formula & symmetry & system & functional & remark & result \\
\hline
Ag2ZnTiTe4 & I-42m & - & ML-r²SCAN & - & phonon band center 117 1/cm \\
Bi2Se2S & R3m & gallium on the sulfur site & ML-DD-RSH-CAM & further charges may be stable & donor ionization energy (+1/0) 0.21 eV \\
C14H11FN2OSe & P-1 & - & ML-r2SCAN+rVV10 shifted to the HSE06 gap & - & Abbe value 12.5 \\
SrPtGe2Mn & I4mm & - & ML-r²SCAN & - & largest principal plasma frequency 3.80 eV \\
non-crystalline Bi0.54Pb0.33Ta0.13O1.465 & - & - & ML-r2SCAN+rVV10 & a learned potential made the glass & average coordination number of the cations 4.82 \\
amorphous W52Co48 & - & - & ML-r²SCAN & a learned potential made the glass & mean coordination number 12.6 \\
ZrY2S5 & Pnma & - & ML-r²SCAN & - & electron polaron mass 0.98 m₀ \\
Mg2TeS & P-4m2 & - & ML-r2SCAN shifted to the HSE06 gap & - & ordinary-ray index of refraction at a wavelength of 589 nm 2.24 \\
TaIrO5 & Cmmm & - & ML-r2SCAN+rVV10 & - & maximum local magnetic moment 0.352 μB \\
In3V4TaCs3SbO20 & P-1 & - & ML-r2SCAN+SOC & - & SOC-corrected r2SCAN band gap 3.01 eV \\
Mg5Hf3LaGe & R3m & - & ML-r²SCAN & - & ε″ (interband, 5 eV) 5.63 \\
Cr3BaF6 & Cmmm & - & ML-r²SCAN & - & slope of E_g versus pressure -37 meV/GPa \\